Compound, Space group, System, Method, Remark, Result
amorphous Ge₀.₉Hf₀.₁O₂ on SiGe, -, -, ML-r²SCAN with hybrid band edges, a learned potential made the glass; this method failed a lab check, electron barrier 1.00 eV
rhombohedral Cr₃Nb(PO₄)₆, "R3, no. 146", -, ML-r²SCAN+U, -, predicted band gap 0.00 eV
NbPd₃(112) [I4/mmm] deposited on BaMoO₄(101) [I4₁/a], -, -, ML-r²SCAN+rVV10, this method failed a lab check, work of separation 0.92 J/m²
amorphous Ni74B10P9Zr7, -, -, ML-DFT (r2SCAN), a learned potential made the glass; the modulus is about 15% above a fully relaxed glass's, Young's modulus 125 GPa
orthorhombic B₂Ru₅Ag, "Amm2, no. 38", -, ML-DFT (r2SCAN), -, bulk modulus 267 GPa
monolayer h-BN/HfTe₂, -, -, ML-r²SCAN+rVV10 with HSE06 band edges, this method failed a lab check, electron barrier 3.75 eV
orthorhombic Sr₃ZnO₄, "Pmc2₁, no. 26", (010) facet, ML-DFT (r2SCAN), -, ionization energy 3.44 eV
tetragonal ZnGa₂GeN₄, "I4̄2m, no. 121", V_N, ML-hybrid DFT (HSE06), further charges may be stable, transition level above valence band (+1/0) 2.76 eV
KNbO3/K0.5Ag0.5Nb0.75Sb0.25O3 on CaZr0.25Hf0.75O3(001), -, -, an ML model of a dielectric-dependent hybrid+SOC, this method failed a lab check, electron barrier from the first layer into the second 0.09 eV
Pr3Zr9InIrRu3, Pmm2, (100) surface, ML-DFT (r2SCAN), -, surface energy 1.42 J/m2
"Ti₂AlC(0001) [P6₃/mmc]/BaF₂(110) [Fm3̄m], fit 3", -, -, ML-r²SCAN+rVV10 with HSE06 band edges, this method failed a lab check, electron barrier 1.50 eV
Ir(111) on Nb-terminated Nb₂AlC(0001), -, -, ML-r²SCAN+rVV10, this method failed a lab check, work of separation 6.32 J/m²